Estimated by a model fitted to DFT

Task: estimate the estimated HSE06 result for As on In's site next to Te on O's site in bixbyite In2O3.
Answer: complex binding energy with E_F at mid-gap 0.87 eV

Q: What does ML-HSE06 give for a complex of silver substituting for aluminum and beryllium substituting for lanthanum in rhombohedral perovskite LaAlO3?
A: The binding energy (positive if they attract) (between neutral defects) is 1.19 eV.

Task: estimate the estimated HSE06 result for a complex of a Mn_Mg substitution and a Mg vacancy in MgO [Fm-3m].
Answer: reaction energy gain for Mn_Mg(+2) + v_Mg(-1) → Mn_Mg–v_Mg(+1) 2.02 eV

Q: What does surrogate HSE06 give for the B_Zr substitutional defect immediately neighbouring a vacant O site in monoclinic ZrO2?
A: The energy released by the reaction B_Zr(-1) + v_O(+2) → B_Zr–v_O(+1) is 1.65 eV.

Q: What does surrogate HSE06 give for a nearest-neighbor pair of Y in place of one Zn atom and Ag at an In site in InGaZnO4 [P2/m] (an ordered alloy)?
A: The binding energy associated with Ag_In(-1) + Y_Zn(+1) → Ag_In–Y_Zn(0) is 0.49 eV.

Q: What does surrogate HSE06 give for the Cl_S-Zr_Mo pair in 2H-MoS2 [P63/mmc]?
A: The equilibrium binding energy at mid-gap is 1.27 eV.

Task: estimate the estimated HSE06 result for a B atom occupying an Al site next to Cl in place of one O atom in alpha-Al2O3 [R-3c].
Answer: energy lowering upon pairing, B_Al(-2) + Cl_O(-1) → B_Al–Cl_O(-3) 2.48 eV

Task: estimate the estimated HSE06 result for fluorine on the oxygen site next to sodium replacing a hafnium atom in monoclinic HfO2 [P21/c].
Answer: binding energy (positive if they attract) (between neutral defects) 5.63 eV

Q: What does estimated HSE06 give for the Fe_Ga-Zr_Ga pair in α-GaN?
A: The binding energy with pair and constituents neutral is 1.15 eV.

Task: estimate the ML-estimated HSE06 result for N on the C sublattice as a nearest neighbour of one Al atom in place of a host Si atom in 3C-SiC [F-43m].
Answer: pair binding energy (Al_Si(-1) + N_C(+1) → Al_Si–N_C(0)) 0.95 eV

Q: What does ML-predicted hybrid DFT (HSE06) give for C on Si's site next to interstitial vanadium (V, which isn't a vacancy) in zinc-blende SiGe [F-43m] (an ordered alloy)?
A: The binding energy for C_Si⁰ + vanadium_i⁺ ⇌ (C_Si–vanadium_i)⁺ (positive = bound) is 0.32 eV.

Q: What does surrogate HSE06 give for Zn on C's site next to interstitial C in cubic diamond (C)?
A: The binding energy (positive if they attract) (Fermi level at mid-gap) is 3.76 eV.

Q: What does ML-predicted HSE06 give for the C_O-Fe_i pair in β-Ga2O3?
A: The energy gain upon C_O(+4) + Fe_i(+1) → C_O–Fe_i(+5) is -1.32 eV.

Task: estimate the ML-predicted HSE06 result for a N_i interstitial next to a Ni atom at an interstitial site in silicon.
Answer: energy released by the reaction N_i(+1) + Ni_i(0) → N_i–Ni_i(+1) 0.76 eV

Task: estimate the surrogate HSE06 result for a vacant Be site beside substitutional As on the O sublattice in wurtzite BeO [P63mc].
Answer: complex binding energy, As_O(+1) + v_Be(-1) → As_O–v_Be(0) 4.66 eV

Task: estimate the surrogate HSE06 result for a nearest-neighbor pair of a vacancy on the Ga site and Mo in place of one Ga atom in zinc-blende GaAs.
Answer: binding energy of the neutral pair 1.52 eV

Task: estimate the ML-estimated HSE06 result for the nearest-neighbour configuration of C at a site normally held by Se and N substituting for Se in zinc-blende ZnSe.
Answer: complex binding energy, C_Se(-1) + N_Se(-1) → C_Se–N_Se(-2) -0.22 eV

Task: estimate the ML-estimated HSE06 result for Sc on the Cu sublattice paired with the Re_Cu substitutional defect at nearest-neighbour distance in cuprite (Cu2O).
Answer: association energy for Re_Cu(+1) + Sc_Cu(0) → Re_Cu–Sc_Cu(+1) 0.4 eV

Q: What does estimated HSE06 give for Sr in place of one Si atom next to a Ti atom occupying a Si site in sinoite (Si2N2O)?
A: The binding energy of the pair in charge state 0 is 0.87 eV.

Q: What does surrogate HSE06 give for P on Al's site next to a vacancy of As in zinc-blende AlAs?
A: The association energy for P_Al(+1) + v_As(+1) → P_Al–v_As(+2) is 0.82 eV.

Q: What does ML-estimated HSE06 give for a defect pair of a vanadium interstitial defect and beryllium incorporated on the boron sublattice in h-boron nitride [P63/mmc]?
A: The E_b for Be_B^{1-} + vanadium_i^{0} → (Be_B-vanadium_i)^{1-} (isolated defects minus complex) is 0.83 eV.

Q: What does ML-HSE06 give for the Sc_Y-Zr_Y pair in bixbyite Y2O3?
A: The binding energy in the neutral charge state is 0.16 eV.

Task: estimate the ML-HSE06 result for B in place of one Si atom paired with a P atom occupying an O site in alpha-quartz SiO2 [P3221].
Answer: equilibrium binding energy at mid-gap 1.76 eV

Task: estimate the estimated HSE06 result for gallium on the aluminum site beside cadmium at an aluminum site in 2H-AlN.
Answer: pair binding energy (Cd_Al(+1) + Ga_Al(0) → Cd_Al–Ga_Al(+1)) 0.04 eV